Estimates for ideal, clean interfaces

We ran ML-estimated r2SCAN+rVV10 on AgMg(110) on ZrSiO4(100) (zircon structure) (remark: this method failed a lab check: a work of adhesion's change between two substrates) and found that its work of separation is 0.86 J/m².
We ran ML-estimated r2SCAN+rVV10 on cubic V₃Si (110) covered by cubic HoTl (100) and found that its work of separation is 3.59 J/m².
When cubic Ca (100) covered by orthorhombic YGe (010) is calculated with ML-estimated r2SCAN+rVV10, the work of separation is 1.5 J/m².
When WC-type MoP (101̄1) covered by α-MoGe₂ (001) is calculated with ML-estimated r2SCAN+rVV10, the work of separation is 3.51 J/m².
When α-Pt₂Si (100) covered by rock-salt ThP (100) is calculated with ML-estimated r2SCAN+rVV10, the work of separation is 2.25 J/m².
When Fm-3m ScAs(100) on P6/mmm LaZn5(10-10) is calculated with ML-estimated r2SCAN+rVV10, the work of separation is 1.54 J/m².
We ran ML-estimated r2SCAN+rVV10 on hexagonal Sm (0001) covered by tetragonal YSi₂ (101) and found that its work of separation is 2.48 J/m².
When chalcopyrite AgAlTe₂ (110) covered by cubic CdSe (110) is calculated with ML-estimated r2SCAN+rVV10, the work of separation is 0.89 J/m².
When tetragonal AgIn₅Se₈ (001) covered by monoclinic Ba₂ZnO₃ (001) is calculated with ML-estimated r2SCAN+rVV10, the work of separation is 0.74 J/m².
We ran ML-estimated r2SCAN+rVV10 on rhombohedral Ni₃Se₂ (101̄1) covered by CsCl-type HoHg (100) and found that its work of separation is 2.76 J/m².
We ran ML-estimated r2SCAN+rVV10 on fcc Cu (100) covered by C40 TaGe₂ (0001) and found that its work of separation is 3.22 J/m².
We ran ML-estimated r2SCAN+rVV10 on rhombohedral RbYS₂ (101̄4) covered by hexagonal Tb (0001) (remark: this method failed a lab check: work of separation) and found that its work of separation is 0.97 J/m².